{"compound": "Y4SrIn3", "space_group": "P4/mmm", "system": "(111) surface", "method": "ML-r²SCAN", "work function [eV]": 3.22}
{"compound": "cubic Cd26NaS26I", "space_group": "F-43m, cubic", "method": "ML-HSEsol", "predicted band gap [eV]": 2.05}